{"compound": "RhCr7Nd8O24", "space_group": "P-1", "method": "ML-r2SCAN+U", "shear modulus G [GPa]": 90}
{"compound": "rhombohedral Ca2AsI(10-11) on top of hexagonal chromium disilicide (10-10)", "method": "ML-r2SCAN+rVV10", "remark": "this method failed a lab check", "work of separation [J m-2]": 1.3}